{"formula": "zinc(0001)/zinc oxide (11−20) interface", "xc": "ML-r2SCAN+rVV10", "remark": "this method failed a lab check", "work of separation [J m-2]": 0.95}
{"formula": "Sr(001) on Ni2Si(210) (Co2Si structure)", "xc": "ML-r2SCAN+rVV10", "remark": "this method failed a lab check", "work of separation [J m-2]": 2.08}
{"formula": "Ta(110) on Si-ended W5Si3(110) (W5Si3 structure)", "xc": "ML-r2SCAN+rVV10", "remark": "this method failed a lab check", "work of separation [J m-2]": 4.41}
{"formula": "yttrium(0001)/Hf-terminated strontium hafnate (010) interface", "xc": "ML-r2SCAN+rVV10", "remark": "this method failed a lab check", "work of separation [J m-2]": 1.98}